Estimated by a model fitted to DFT

P-6m2 WC(10-10) on P4/mmm TaRu(101); surrogate r2SCAN+rVV10; interfacial work of separation: 5.24 J/m²
Hf3Si2(100)/MnPt(110); surrogate r2SCAN+rVV10; interfacial work of separation: 3.78 J/m²
TiN(100)/hexagonal MoTe2(0001); surrogate r2SCAN+rVV10 (remark: this method failed a lab check: work of separation); interfacial work of separation: 0.74 J/m²
RuO2(110)/HfRu(110); surrogate r2SCAN+rVV10; interfacial work of separation: 4.34 J/m²
P42/nmc Nb4O5(100) on I4/mmm Ca4P2O(110); surrogate r2SCAN+rVV10 (remark: this method failed a lab check: work of separation); interfacial work of separation: 1.46 J/m²
film of Ga(010) on Si-terminated W5Si3(110); surrogate r2SCAN+rVV10 (remark: this method has passed no lab check, and failed one on pairs that react); interfacial work of separation: 2.02 J/m²
Pm-3m MgPd(110) on Cmc21 Sr2Nb2O7(010); surrogate r2SCAN+rVV10 (remark: this method failed a lab check: work of separation); interfacial work of separation: 0.96 J/m²
film of Mg(0001) on B-terminated AlB2(0001); surrogate r2SCAN+rVV10 (remark: this method has passed no lab check, and failed one on pairs that react); interfacial work of separation: 2.87 J/m²
AgAlO2(10-10)/AlAs(110); surrogate r2SCAN+rVV10; interfacial work of separation: 0.99 J/m²
ZrTe(10-11)/La2SiO5(100); surrogate r2SCAN+rVV10 (remark: this method failed a lab check: work of separation); interfacial work of separation: 1.23 J/m²
Cu3Al(100)/Ca2SiO4(110); surrogate r2SCAN+rVV10 (remark: this method failed a lab check: work of separation); interfacial work of separation: 0.64 J/m²
Nb3B4(101)/Zr5Al3C(10-10); surrogate r2SCAN+rVV10; interfacial work of separation: 4.29 J/m²
B13C2(01-12)/CaCN2(01-12); surrogate r2SCAN+rVV10 (remark: this method failed a lab check: work of separation); interfacial work of separation: 1.57 J/m²
P4/mmm FeNi(100) on Pm-3m TmAu(110); surrogate r2SCAN+rVV10; interfacial work of separation: 3.56 J/m²
Hf(10-11)/SnSe(010) (Cmcm); surrogate r2SCAN+rVV10 (remark: this method failed a lab check: work of separation); interfacial work of separation: 2.71 J/m²
VB2(10-11)/NdMg2(111); surrogate r2SCAN+rVV10; interfacial work of separation: 2.78 J/m²
Cmcm NiB(010) on P63/mmc Ru(10-10); surrogate r2SCAN+rVV10; interfacial work of separation: 4.26 J/m²
W2C(101)/TaB(001); surrogate r2SCAN+rVV10; interfacial work of separation: 5.31 J/m²
YB4(001)/Ru(0001); surrogate r2SCAN+rVV10; interfacial work of separation: 3.27 J/m²
IrSi(101)/NaF(100); surrogate r2SCAN+rVV10 (remark: this method failed a lab check: work of separation); interfacial work of separation: 0.52 J/m²
Ta2Ni(110)/RuSe2(100); surrogate r2SCAN+rVV10 (remark: this method failed a lab check: work of separation); interfacial work of separation: 3.45 J/m²
Cmcm CaAg(010) on P6422 TaSi2(0001); surrogate r2SCAN+rVV10; interfacial work of separation: 2.03 J/m²
ZrH2(101)/HgIn(01-12); surrogate r2SCAN+rVV10; interfacial work of separation: 1.55 J/m²
Mo3Si(100)/Ca3SnO(100); surrogate r2SCAN+rVV10 (remark: this method failed a lab check: work of separation); interfacial work of separation: 1.72 J/m²
YIr2(111)/TiRu(110); surrogate r2SCAN+rVV10; interfacial work of separation: 3.76 J/m²
Na2HgO2(001)/ZnF2(101); surrogate r2SCAN+rVV10; interfacial work of separation: 0.4 J/m²
GaAs(110)/Ba3As14(010); surrogate r2SCAN+rVV10; interfacial work of separation: 0.63 J/m²
Nb3B4(001)/Ta2B(211); surrogate r2SCAN+rVV10; interfacial work of separation: 5.05 J/m²
Pnma TiSi(110) on Fm-3m Ag(110); surrogate r2SCAN+rVV10; interfacial work of separation: 2.06 J/m²
Nb2Se3(10-1)/Pt2Ge(10-10); surrogate r2SCAN+rVV10; interfacial work of separation: 1.08 J/m²
Be(0001)/Bi3Se4(0001); surrogate r2SCAN+rVV10; interfacial work of separation: 0.35 J/m²
Fm-3m ScS(100) on Pmmn Cu3Al(001); surrogate r2SCAN+rVV10; interfacial work of separation: 1.53 J/m²